Estimated by a model fitted to DFT

According to surrogate r2SCAN+rVV10, Cu₂SnTe₃(010)/Nb₂O₅(100) (remark: this method failed a lab check: work of separation) has a work of separation of 0.3 J/m^2.